Machine-learning estimates, not calculations

Task: estimate the surrogate r2SCAN+rVV10 result for orthorhombic CuSbS2(001) grown on cubic TlBr(100).
Answer: work of separation W_sep 0.3 J/m²

Q: What does surrogate r2SCAN+rVV10 give for orthorhombic MoP2(010) grown on hexagonal YB2(10-10)?
A: The work of separation W_sep is 2.7 J/m².

Q: What does surrogate r2SCAN+rVV10 give for Pm-3m FeRh(110) on P63/mmc Ru2B3(10-10)?
A: The work of separation W_sep is 4.6 J/m².

Task: estimate the surrogate r2SCAN+rVV10 result for hexagonal Ti(0001) grown on tetragonal Pt3Ge(112).
Answer: work of separation W_sep 5.2 J/m²

Q: What does surrogate r2SCAN+rVV10 give for orthorhombic LaRh(010) grown on rhombohedral RbLaSe2(10-14) (remark: this method failed a lab check: work of separation)?
A: The work of separation W_sep is 0.7 J/m².

Task: estimate the surrogate r2SCAN+rVV10 result for hexagonal WC(10-10) grown on orthorhombic Cu3Sn(001).
Answer: work of separation W_sep 2.3 J/m²

Task: estimate the surrogate r2SCAN+rVV10 result for cubic LaRh2(100) grown on tetragonal Zr3Si(100).
Answer: work of separation W_sep 3.9 J/m²

Task: estimate the surrogate r2SCAN+rVV10 result for cubic ThN(100) grown on scheelite-type CaZnF4(001) (remark: this method failed a lab check: work of separation).
Answer: work of separation W_sep 1.5 J/m²